Estimates, from a fitted model

Each compound, then its ML-estimated Young's modulus [GPa]
Pd5Zr: 190
NbYb3O7 (#225): 200
Hf3SiC2: 320
Co0.99B0.01: 210
Sc4Ge2C5: 200
Zr0.99Hf0.01N: 380
Cu0.63Co0.37: 160
AuN2: 56